Task: estimate the ML-r2SCAN result for a dilute Au impurity in Nb (P6_3/mmc, hexagonal).
Answer: heat of solution from its element -0.60 eV

Q: What does ML-r²SCAN with HSE06's shift give for Ge0.54Si0.05P0.11S0.3 glass (remark: a learned potential made the glass; this method failed a lab check)?
A: The estimated Tauc gap is 0.58 eV.

Task: estimate the ML-r2SCAN result for Ni4Sc3 (R-3, rhombohedral).
Answer: plasma frequency 2.84 eV

Q: What does ML-r2SCAN give for the (01-12) facet of InLaO3 (R-3c, rhombohedral)?
A: The ionization potential is 5.17 eV.

Q: What does ML-r²SCAN+U give for Bi2CdMnO6 (C2/c, monoclinic) (calculated at 300 K)?
A: The isotopically pure lattice thermal conductivity is 1.92 W/(m K).

Task: estimate the ML-r²SCAN+rVV10 result for amorphous B62Si34In4 oxide (remark: a learned potential made the glass).
Answer: density 2.16 g/cm³

Task: estimate the ML-r2SCAN result for the (0 1 0) facet of Ge2RuTh (P2_1/m, monoclinic).
Answer: surface energy 1.28 J/m²

Q: What does ML-RPBE give for the (01-11) facet of ClGaMgOS (P-3m1, trigonal)?
A: The adsorption energy of N by RPBE is 2.26 eV.

Task: estimate the ML-r2SCAN result for Co6Fe20Ga5Ge5Rh4 (P4/mmm, tetragonal).
Answer: estimated band gap 0.00 eV

Q: What does ML-r²SCAN and r²SCAN+rVV10 give for AsGeP (P2_1, monoclinic)?
A: The electronic permittivity is 12.0.

Q: What does ML-r2SCAN give for B0.49Al0.29Si0.22O1.61 glass (remark: a learned potential made the glass)?
A: The static dielectric constant is 4.46.

Q: What does ML-r²SCAN+rVV10 give for MoS2 monolayer supported on Nb(100)?
A: The unrelaxed work of separation is 3.17 J/m².

Task: estimate the ML model of a dielectric-dependent hybrid with spin–orbit coupling result for Ba0.5Pb0.5HfO3/BaTiO3 on PbTiO3(001) (remark: this method failed a lab check).
Answer: hole barrier from the first layer into the second 0.30 eV

Task: estimate the ML-r²SCAN on a learned potential's paths result for Sr hopping between interstitial positions in O6Sr2TiZr (Fm-3m, cubic) (ion charge: 2, path: the easiest).
Answer: migration barrier 0.94 eV

Task: estimate the ML-PBEsol result for O8P2Sr3 (R-3m, rhombohedral).
Answer: shear modulus 47.2 GPa

Task: estimate the ML model of a dielectric-dependent hybrid with spin–orbit coupling result for the PbSn0.5Ti0.5O3/K0.5Na0.5Ta0.25Nb0.75O3 interface, strained to CaZrO3 (001) (remark: this method failed a lab check).
Answer: hole barrier from the first layer into the second 0.68 eV